Approximate values from a learned model for materials that may not exist:

ML-r2SCAN meta-GGA run on Rh2LaB2S in I4/mmm finished: estimated energy band gap = 0.0 eV